# Approximate values from a learned model (not simulated directly)

With ML-r²SCAN, we obtain for Re4NO (space group No. 62) a resistivity–mean free path product along the best axis of 9.9 ×10⁻¹⁶ Ω m². Calculations on Cs3C14 (space group C2/m) with ML-r²SCAN yield a resistivity–mean free path product along the best axis of 18.7 ×10⁻¹⁶ Ω m². With ML-r²SCAN, we obtain for CoAsSn2 (space group No. 63) a resistivity–mean free path product along the best axis of 17.3 ×10⁻¹⁶ Ω m². With ML-r²SCAN, we obtain for the Ca-Rh-Ir-Ga compound Ca2RhIrGa4 (space group No. 38) a resistivity–mean free path product along the best axis of 10.3 ×10⁻¹⁶ Ω m². With ML-r²SCAN, we obtain for Hf2Ir2Zn3 (space group C2/m) a resistivity–mean free path product along the best axis of 13.2 ×10⁻¹⁶ Ω m². With ML-r²SCAN, we obtain for the Ga-Pt-Au compound GaPt5Au2 (space group No. 139) a resistivity–mean free path product along the best axis of 12.1 ×10⁻¹⁶ Ω m². With ML-r²SCAN, we obtain for the Sc-Mg-Ga-Zn compound Sc2MgGa4Zn (space group No. 166) a resistivity–mean free path product along the best axis of 12.1 ×10⁻¹⁶ Ω m². Calculations on CaMg3Cr3Ni6Ge9 (space group Cm) with ML-r²SCAN yield a resistivity–mean free path product along the best axis of 19.5 ×10⁻¹⁶ Ω m². Calculations on Sc5Sb3S (space group P63/mcm) with ML-r²SCAN yield a resistivity–mean free path product along the best axis of 19.8 ×10⁻¹⁶ Ω m². With ML-r²SCAN, we obtain for the La-Rh-Ag compound La4Rh2Ag5 (space group No. 10) a resistivity–mean free path product along the best axis of 20.5 ×10⁻¹⁶ Ω m². With ML-r²SCAN, we obtain for La2Cu3Zn4Y (space group P-4m2) a resistivity–mean free path product along the best axis of 11.4 ×10⁻¹⁶ Ω m². Calculations on the Zr-In-Cu-Ag compound Zr48In12Cu3Ag (space group No. 115) with ML-r²SCAN yield a resistivity–mean free path product along the best axis of 17.5 ×10⁻¹⁶ Ω m².